monoclinic CaS2 (calcium disulfide) (space group C2/m), (31-2) slab / ML-r2SCAN+rVV10 / tensile surface stress averaged over directions: 0.6 N/m
tetragonal NbP(101) deposited on tetragonal WSi2(101) / ML-r2SCAN+rVV10 / contact potential: -0.6 eV
rhombohedral Zn2In10Sn5Hg3As20 (space group R3m) / ML-r2SCAN+rVV10 / vibrational free energy (600 K): -199 meV/atom
tetragonal Co2B(110) deposited on α-Pt2Si(100) / ML-r2SCAN+rVV10 / contact potential: -0.6 eV
tetragonal K4HgBr6 (space group P4/mnc) / ML-r2SCAN+rVV10 shifted to the HSE06 gap / birefringence at 589 nm: 0.04
phoenicochroite (basic lead chromate) / ML-r²SCAN / mean longitudinal polar phonon: 30 meV
ReIn31Sb8As24 (space group R3m) / ML-r2SCANh / density: 5.7 g/cm³
cubic CoMnFe4 (space group F-43m) / ML-r²SCAN / hydrostatic bulk modulus: 150 GPa
orthorhombic PdSiSe4 (space group Cmc21) / ML-r2SCAN+rVV10 and r2SCAN / hole Frohlich coupling: 0.27
C7H7BrO2 (space group P21) / ML-r²SCAN / bulk over shear modulus: 2.1
trigonal Ca3Nd2PtO9 (space group P-3m1) / ML-r2SCAN+U / bulk over shear modulus: 2.6
triclinic N8H12O4 (space group P-1) / ML-r2SCAN+rVV10 / distance to the next conduction band: 0.2 eV